BaO(100) [Fm-3m] on a Ge(110) [Fd-3m] substrate
functional: ML-r2SCAN+rVV10 with HSE06 band edges
VBO (BaO − Ge): -2.09 eV

ZnS(110) [F-43m] on a K2PtCl4(001) [P4/mmm] substrate
functional: ML-r2SCAN+rVV10 with HSE06 band edges
VBO (ZnS − K2PtCl4): -1.82 eV

Sr2TiO4(001) [I4/mmm] on an YCuO2(10-10) [P63/mmc] substrate
functional: ML-r2SCAN+rVV10 with HSE06 band edges
VBO (Sr2TiO4 − YCuO2): -0.76 eV

Ibam Ba2ZnSb2(011) on F-43m CdS(110)
functional: ML-r2SCAN+rVV10 with HSE06 band edges
VBO (Ba2ZnSb2 − CdS): 1.91 eV

RbI(100) [Fm-3m] on a C(100) [Fd-3m] substrate, fit 4
functional: ML-r2SCAN+rVV10 with HSE06 band edges
VBO (RbI − C): 0.23 eV

P-4m2 InGaSb2(100) [zincblende (110)] on Pnma SrCO3(101)
functional: ML-r2SCAN+rVV10 with HSE06 band edges
VBO (InGaSb2 − SrCO3): 3.31 eV

P-3m1 MgCl2(0001) on R-3m RbLaO2(10-14), fit 2
functional: ML-r2SCAN+rVV10 with HSE06 band edges
VBO (MgCl2 − RbLaO2): -4.50 eV

NaBr(110) [Fm-3m] on an AlN(10-10) [P63mc] substrate
functional: ML-r2SCAN+rVV10 with HSE06 band edges
VBO (NaBr − AlN): -1.05 eV

SrZrO3(100) [Pm-3m] on a Bi2Se3(0001) [R-3m] substrate
functional: ML-r2SCAN+rVV10 with HSE06 band edges
VBO (SrZrO3 − Bi2Se3): -0.29 eV

CaO(100) [Fm-3m] on a BN(0001) [P63/mmc] substrate
functional: ML-r2SCAN+rVV10 with HSE06 band edges
VBO (CaO − BN): 1.62 eV

GeSe(100) [Pnma] on a SrBi2O4(100) [C2/m] substrate
functional: ML-r2SCAN+rVV10 with HSE06 band edges
VBO (GeSe − SrBi2O4): 1.12 eV

BaGeO3(001) [P212121] on a CdS(10-10) [P63mc] substrate
functional: ML-r2SCAN+rVV10 with HSE06 band edges
VBO (BaGeO3 − CdS): -1.51 eV